Estimates from a network trained on simulations for known or invented materials.

When KGe2V3O9 [P63/mmc] is calculated with ML-r²SCAN+U, the Debye-averaged speed of sound is 3.96 km s⁻¹.
We ran ML-r²SCAN on tetragonal Fe₂CoRhN [P4/mmm] and found that its transverse contraction ratio is 0.324.